monoclinic W2CrPt3 (C2/m), neutral chromium vacancy, Cr-rich chemical potentials by ML-r2SCAN -> energy of formation 2.04 eV
monoclinic Hf4NbC4N (Cm), neutral nitrogen vacancy, N-rich chemical potentials by ML-r2SCAN -> energy of formation 3.13 eV
tetragonal CuGePtPb4Se14 (I-4), neutral selenium vacancy, Se-rich chemical potentials by ML-r2SCAN -> energy of formation 0.14 eV
cubic Ti3Si (Pm-3n), neutral titanium vacancy, Ti-rich chemical potentials by ML-r2SCAN -> energy of formation 1.77 eV